Calculated results with some random noise added

crystal  system  functional  remark  +2/+1 ionization level above the VBM [eV]
polar orthorhombic HfO2  substitutional lanthanum on the hafnium sublattice next to lanthanum replacing a hafnium atom  approximate HSE06  the host may rearrange around La_Hf–La_Hf(+2); the host may rearrange around La_Hf–La_Hf(+1)  0.64